Estimated by a model fitted to DFT

Pm-3m ScAl3(110) on Fm-3m Co2MnSi(110) by ML-estimated r2SCAN+rVV10 -> work of separation 3.64 J/m²
fluorite-type PtIn2(111) covered by hexagonal Tm(0001) by ML-estimated r2SCAN+rVV10 -> work of separation 2.81 J/m²
Fm-3m ThN(100) on Pmc21 AlGaN2(110) [wurtzite (10-10)] by ML-estimated r2SCAN+rVV10 (remark: this method failed a lab check: work of separation) -> work of separation 2.06 J/m²
cubic LaRu2(111) covered by cubic Pd3Sn(111) by ML-estimated r2SCAN+rVV10 -> work of separation 2.81 J/m²
orthorhombic SrCaSn(100) covered by tetragonal W5Si3(100) by ML-estimated r2SCAN+rVV10 (remark: this method failed a lab check: work of separation) -> work of separation 2.02 J/m²
bcc Ta(110) covered by tetragonal W5Si3(110) by ML-estimated r2SCAN+rVV10 -> work of separation 5.01 J/m²
tetragonal TiAl(101) covered by rock-salt ThSe(100) by ML-estimated r2SCAN+rVV10 -> work of separation 1.78 J/m²
WSi-terminated W5Si3(110)/Ba(110) interface by ML-estimated r2SCAN+rVV10 (remark: this method has passed no lab check, and failed one on pairs that react) -> work of separation 2.08 J/m²
TaN-terminated Ta2N(10−11)/La(111) interface by ML-estimated r2SCAN+rVV10 (remark: this method has passed no lab check, and failed one on pairs that react) -> work of separation 2.69 J/m²
fcc Pd(111) covered by 1T-PdTe2(0001) by ML-estimated r2SCAN+rVV10 -> work of separation 2.39 J/m²
L12 NbIr3(110) covered by tetragonal Zr5Te4(100) by ML-estimated r2SCAN+rVV10 -> work of separation 3.24 J/m²
cubic Si(100) covered by orthorhombic Ru2Si(001) by ML-estimated r2SCAN+rVV10 (remark: this method failed a lab check: work of separation) -> work of separation 4.44 J/m²